Q: What does ML-r²SCAN give for orthorhombic BeCa<sub>2</sub>Sr<sub>2</sub>S<sub>5</sub> (Immm, #71)?
A: The high-frequency dielectric constant ε<sub>∞</sub> is 4.6.